Estimated by a model fitted to DFT

4H-SiC, interstitial K next to interstitial O by estimated HSE06 -> association energy for K_i(+1) + O_i(-2) → K_i–O_i(-1) 1.49 eV